1. Sc2Rh3Al (Cmmm, orthorhombic): ML-r2SCAN reflectance (633 nm) 53.3 %
2. BaAcAuSe2 (Cmme, orthorhombic): ML-r2SCAN+rVV10 distance to the next conduction band 0.23 eV
3. LaSc(VO4)2 (P-3m1): ML-r2SCAN electron mass (along c) 3.5 m_e
4. Cr2InFe3F15 (P2_1, monoclinic): ML-r2SCAN+U shifted to the HSE06 gap birefringence at long wavelengths 0.0266
5. ZnIn2PaBr6 (C2, monoclinic): ML-r2SCAN+rVV10 shifted to the HSE06 gap onset of direct absorption at 10 per μm 4.57 eV
6. Bi2RhSe4Cl (C2/m, monoclinic): ML-HSE06 estimated least direct gap 1.27 eV
7. MgSn2Au (P6_3/mmc, hexagonal): ML-r2SCAN interband ε2 (1.5 eV) 38.5
8. CaAg2GaGe (I4mm): ML-r2SCAN reflectance (650 nm) 51.5 %